Neural-network predictions for possibly hypothetical materials (not calculations).

When Lu₁₆.₂Zr₁₁.₃Al₁₀.₂O₆₂.₃ glass is calculated with ML-r²SCAN with HSE06's shift (remark: a learned potential made the glass; this method failed a lab check), the estimated optical band gap (Tauc) is 5.39 eV.
We ran ML-r²SCAN with HSE06's shift on MgSiSbTe glass (atomic ratio Mg:Si:Sb:Te = 22:8:46:24) (remark: a learned potential made the glass; this method failed a lab check) and found that its estimated optical band gap (Tauc) is 0.79 eV.
When amorphous Ta53Hf47 oxide is calculated with ML-r²SCAN with HSE06's shift (remark: a learned potential made the glass; this method failed a lab check), the estimated optical band gap (Tauc) is 4.81 eV.
We ran ML-r²SCAN with HSE06's shift on amorphous Fe57Pb36La7 oxide (remark: a learned potential made the glass; this method failed a lab check) and found that its estimated optical band gap (Tauc) is 3.21 eV.
When TiSi glass (atomic ratio Ti:Si = 54:46) is calculated with ML-r²SCAN with HSE06's shift (remark: a learned potential made the glass; this method failed a lab check), the estimated optical band gap (Tauc) is 2.96 eV.
We ran ML-r²SCAN with HSE06's shift on Ta₂₃.₈Al₅.₅Ga₁.₂O₆₉.₅ glass (remark: a learned potential made the glass; this method failed a lab check) and found that its estimated optical band gap (Tauc) is 4.75 eV.
When La₂₆.₁₉Hf₉.₈₇Te₁.₁₄Pb₀.₇₆O₆₂.₀₅ glass is calculated with ML-r²SCAN with HSE06's shift (remark: a learned potential made the glass; this method failed a lab check), the estimated optical band gap (Tauc) is 4.51 eV.
When amorphous N oxide is calculated with ML-r²SCAN with HSE06's shift (remark: a learned potential made the glass; this method failed a lab check), the estimated optical band gap (Tauc) is 4.33 eV.
When amorphous B58Nb42 oxide is calculated with ML-r²SCAN with HSE06's shift (remark: a learned potential made the glass; this method failed a lab check), the estimated optical band gap (Tauc) is 4.45 eV.
We ran ML-r²SCAN with HSE06's shift on amorphous Ga53S47 (remark: a learned potential made the glass; this method failed a lab check) and found that its estimated optical band gap (Tauc) is 1.77 eV.
We ran ML-r²SCAN with HSE06's shift on Sn₂₃.₁Si₆.₈Al₄.₁O₆₆ glass (remark: a learned potential made the glass; this method failed a lab check) and found that its estimated optical band gap (Tauc) is 2.86 eV.
When Ba₂₈.₃Al₁₀Lu₇.₃O₅₄.₃ glass is calculated with ML-r²SCAN with HSE06's shift (remark: a learned potential made the glass; this method failed a lab check), the estimated optical band gap (Tauc) is 4.28 eV.
We ran ML-r²SCAN with HSE06's shift on AgGeSiS glass (atomic ratio Ag:Ge:Si:S = 11:24:56:9) (remark: a learned potential made the glass; this method failed a lab check) and found that its estimated optical band gap (Tauc) is 0.74 eV.
We ran ML-r²SCAN with HSE06's shift on Zr₂₃.₃Lu₁₂O₆₄.₇ glass (remark: a learned potential made the glass; this method failed a lab check) and found that its estimated optical band gap (Tauc) is 5.18 eV.
When SnGeS glass (atomic ratio Sn:Ge:S = 4:92:4) is calculated with ML-r²SCAN with HSE06's shift (remark: a learned potential made the glass; this method failed a lab check), the estimated optical band gap (Tauc) is 0.38 eV.
When amorphous Si5Se71Te24 is calculated with ML-r²SCAN with HSE06's shift (remark: a learned potential made the glass; this method failed a lab check), the estimated optical band gap (Tauc) is 1.01 eV.
We ran ML-r²SCAN with HSE06's shift on a-(ZrO2)0.763(SrO)0.161(In2O3)0.075 (remark: a learned potential made the glass; this method failed a lab check) and found that its estimated optical band gap (Tauc) is 4.95 eV.
When GeAsS glass (atomic ratio Ge:As:S = 56:19:25) is calculated with ML-r²SCAN with HSE06's shift (remark: a learned potential made the glass; this method failed a lab check), the estimated optical band gap (Tauc) is 0.53 eV.
When Sn₃₀Zr₃.₃O₆₆.₇ glass is calculated with ML-r²SCAN with HSE06's shift (remark: a learned potential made the glass; this method failed a lab check), the estimated optical band gap (Tauc) is 2.51 eV.
We ran ML-r²SCAN with HSE06's shift on amorphous Sb16Te63Se21 (remark: a learned potential made the glass; this method failed a lab check) and found that its estimated optical band gap (Tauc) is 0.60 eV.
We ran ML-r²SCAN with HSE06's shift on Sn₂₅.₃Hf₄.₇Ge₃.₃O₆₆.₇ glass (remark: a learned potential made the glass; this method failed a lab check) and found that its estimated optical band gap (Tauc) is 2.68 eV.
We ran ML-r²SCAN with HSE06's shift on HfSeS glass (atomic ratio Hf:Se:S = 2:75:23) (remark: a learned potential made the glass; this method failed a lab check) and found that its estimated optical band gap (Tauc) is 1.58 eV.
We ran ML-r²SCAN with HSE06's shift on AsSbSe glass (atomic ratio As:Sb:Se = 11:6:83) (remark: a learned potential made the glass; this method failed a lab check) and found that its estimated optical band gap (Tauc) is 1.39 eV.
When B₂₉.₄Zn₁₃.₂O₅₇.₄ glass is calculated with ML-r²SCAN with HSE06's shift (remark: a learned potential made the glass; this method failed a lab check), the estimated optical band gap (Tauc) is 5.29 eV.